Estimated by a model fitted to DFT

4H-SiC, Cu_i-Sn_C pair by surrogate HSE06 hybrid DFT -> binding energy Eb (energy cost of separating the pair) for (Sn_C–Cu_i)^{••} from Sn_C^{•} + Cu_i^{•} 0.04 eV